# Output of a DFT surrogate (not simulated directly)

According to ML-r2SCAN with HSE06 band edges, the TiB/Si(110) interface (remark: this method failed a lab check) has an electron barrier of 0.41 eV.
According to ML-r2SCAN, an AlMo/HfSiO4 gate stack, with 7 O/nm² at the interface (remark: a learned potential made the glass) has a unrelaxed work of separation of 1.75 J/m².
According to ML-HSE06 with spin-orbit coupling, cubic MgSe2 [Pa-3] has a predicted band gap of 2.60 eV.
According to ML-r2SCAN+rVV10 with HSE06 band edges, Pd(111)/ML SnO (remark: this method failed a lab check) has an electron barrier of 1.89 eV.
At the ML model of the study of a defect (r2SCAN+rVV10, against HSE06's band edges) level, beryllium at an interstitial site (Be_i) in monoclinic tetraarsenic tetrasulfide [C2/c] (remark: further charges may be stable) shows a defect's formation energy in mid-gap, under the growth that favours it of 2.41 eV.
At the ML model of the study of adsorption in HSE06 (starting from r2SCAN's structures) level, the (100) monoclinic KTa12Te16 surface [P2_1] shows an adsorption energy of H by HSE06 of -0.63 eV.
According to ML-r2SCAN, rhombohedral Rb2Ca(TeO3)2 [R-3m] has a hole mass of 5.9 m_e.
According to ML-r2SCAN with HSE06 band edges, V2B3 on AlN(000-1) (remark: this method failed a lab check) has an electron barrier of 2.41 eV.
At the ML-r2SCAN level, monoclinic sodium indium tungstate [P2/c] shows an electronic permittivity by r2SCAN of 4.07.
At the ML-r2SCAN+rVV10 level, non-crystalline Ge0.55Hf0.45O2 (remark: a learned potential made the glass) shows a Young's modulus of 90 GPa.
At the ML-r2SCAN with HSE06's shift level, non-crystalline As0.27Sb0.12Te0.24Se0.37 (remark: a learned potential made the glass; this method failed a lab check) shows a predicted Tauc gap of 1.04 eV.
At the ML-r2SCAN level, tetragonal CaPd2AsP [I4mm] shows a plasma frequency of 4.78 eV.
At the ML-r2SCAN level, non-crystalline SrSiTaOxNy (Sr:Si:Ta = 59:37:4, O:N = 66:34) (remark: a learned potential made the glass) shows a predicted gap with tail states of 2.52 eV.
According to ML-r2SCAN on a learned potential's paths, Sn migration by the interstitial mechanism in SnGe [Pm-3m] (path: the easiest) has a migration barrier of 0.03 eV.
At the ML-r2SCAN+rVV10 level, monoclinic gold triiodide [P2_1/c] (at 300 K) shows an isotopically pure lattice thermal conductivity of 0.53 W/(m K).
At the ML-r2SCAN level, the (101) surface of Pr2NiO4 [P1] shows a surface energy of 1.11 J/m2.
According to ML-r2SCAN, a neutral Y vacancy in YAuBi [P63/mmc] (Y-rich) has a defect formation energy of 2.30 eV.
According to ML-r2SCAN, hexagonal LiCu2PS4 [P6_3] has an energy of formation of -0.59 eV/atom.
According to ML-r2SCAN, HfTmSi [P4/nmm] (remark: without LO-TO splitting) has a top optical phonon of 299 cm-1.
According to ML-r2SCAN, Sc3ZrN [P2/m] has a shear modulus of 52 GPa.
At the ML-r2SCAN level, hexagonal Ti3V2N5 [P6_3/mmc] shows a predicted band gap of 0.00 eV.
According to ML-r2SCAN, orthorhombic Ba2Bi2(VO4)3Cl [Pna2_1] has a bulk modulus of 49.3 GPa.
At the ML-r2SCAN+rVV10 with HSE06 band edges level, the Ba3As2O8(0001) [R-3m]/Ba2NF(10-14) [R-3m] interface shows a valence offset (film less substrate) of -3.78 eV.
At the ML-r2SCAN+rVV10 level, orthorhombic CsCuNpS3 [Cmcm] shows a predicted band gap of 0.90 eV.
At the ML-r2SCAN+rVV10 with HSE06 band edges level, TiAl(101) on NaF(110) (rock salt structure) shows an electron barrier of 1.87 eV.
At the ML-r2SCAN+rVV10 level, orthorhombic Ga4Te5S [Pmm2] shows a hole mass of 0.59 m_e.
According to ML-r2SCAN, triclinic Li6Fe2Si3PtO14 [P1] has a hole mass of 11.0 m_e.
According to ML-r2SCAN, triclinic SrBO2(OH) [P-1] has a bulk modulus of 69 GPa.
At the ML-PBEsol level, cubic Ac12Be2Te5Se5 [F-43m] shows a phonon-limited resistivity at 300 K of 79 μΩ cm.
According to ML-r2SCAN, orthorhombic magnesium metasilicate [Pnma] has a predicted band gap of 6.67 eV.
At the ML-r2SCAN+rVV10 level, rhombohedral Ba3Pt2 [R-3m] shows an energy of formation of -0.71 eV/atom.
According to ML-r2SCAN, amorphous SiO2/HfO2 with an oxide layer of 75% U and 25% V (remark: a learned potential made the glass; this method failed a lab check; the HfO2 is largely crystalline) has a threshold shift of -0.254 V.